orthorhombic Pt-Sn-Bi compound Pt2SnBi in #59; ML-r2SCAN; plasmonic quality factor −ε_1/ε_2 at 633 nm 0.73
hexagonal lanthanum nickel germanide (La3NiGe) in #194; ML-r2SCAN; plasmonic quality factor −ε_1/ε_2 at 633 nm 0.06
orthorhombic Ge3Sb4Rh3C4 in #44; ML-r2SCAN; plasmonic quality factor −ε_1/ε_2 at 633 nm 0.03
cubic yttrium magnesium cadmium nitride (Y9MgCd2N3) in #221; ML-r2SCAN; plasmonic quality factor −ε_1/ε_2 at 633 nm 0.00
CaScPd2 in P4/mmm; ML-r2SCAN; plasmonic quality factor −ε_1/ε_2 at 633 nm 0.98
hexagonal Mg-Ru-Al compound Mg2RuAl3 in #194; ML-r2SCAN; plasmonic quality factor −ε_1/ε_2 at 633 nm 0.06
orthorhombic La-Ca-Ir compound LaCa2Ir in #51; ML-r2SCAN; plasmonic quality factor −ε_1/ε_2 at 633 nm 0.18
hexagonal Ca-V compound CaV5 in #191; ML-r2SCAN; plasmonic quality factor −ε_1/ε_2 at 633 nm 0.08
cubic tungsten cobalt boride (W2Co21B6) in #225; ML-r2SCAN; plasmonic quality factor −ε_1/ε_2 at 633 nm 0.03
rhombohedral holmium bismuth oxide (HoBi2O4) in #166; ML-r2SCAN+rVV10; plasmonic quality factor −ε_1/ε_2 at 633 nm 0.00
rhombohedral tantalum zinc arsenide (Ta2Zn2As) in #166; ML-r2SCAN; plasmonic quality factor −ε_1/ε_2 at 633 nm 0.01
orthorhombic W3Ag10Cu9Zn2Mg6 in #62; ML-r2SCAN; plasmonic quality factor −ε_1/ε_2 at 633 nm 0.67
cubic La-Y-Ni-Co compound LaYNiCo in #216; ML-r2SCAN; plasmonic quality factor −ε_1/ε_2 at 633 nm 0.07
Sr2Au4Sn3In in P-4m2; ML-r2SCAN; plasmonic quality factor −ε_1/ε_2 at 633 nm 0.38
tetragonal Ca-Pt-Sn-Bi compound Ca2Pt4Sn3Bi in #115; ML-r2SCAN; plasmonic quality factor −ε_1/ε_2 at 633 nm 0.72
hexagonal strontium rhodium arsenide (Sr2Rh12As7) in #174; ML-r2SCAN; plasmonic quality factor −ε_1/ε_2 at 633 nm 0.00